Q: What does ML-DFT-r2SCAN give for a (0001)-oriented surface of trigonal BeMg2Sb2 (P-3m1)?
A: The γ_surf is 0.36 J/m^2.

Task: estimate the ML-DFT-r2SCAN result for the (100) surface of TaMo3 (P4/mmm).
Answer: γ_surf 3.34 J/m^2